Estimated by a model fitted to DFT

estimated r2SCAN+rVV10 run on hexagonal MnSb(10-10)/cubic RbH(110) (remark: this method failed a lab check: work of separation) finished: interface separation energy = 0.77 J/m²
estimated r2SCAN+rVV10 run on hexagonal Zr(10-11)/fcc Ni(100) finished: interface separation energy = 4.66 J/m²